non-crystalline Si–Ca–Y–O–N (26.9 at.% Si, 7.1 at.% Ca, 5.5 at.% Y, 42.9 at.% O and 17.5 at.% N); ML-r²SCAN+rVV10 (remark: a learned potential made the glass); Young's modulus 106 GPa
AcLaO8Ti2 (I-4m2, tetragonal); ML-HSE; estimated band gap 3.8 eV
Co2GeHf (Pnma, orthorhombic), (110) slab; ML-RPBE; adsorption energy of H by RPBE -0.8 eV
NbO5Si (Pna21, orthorhombic); ML-r²SCAN+U; hole mass 5 m_e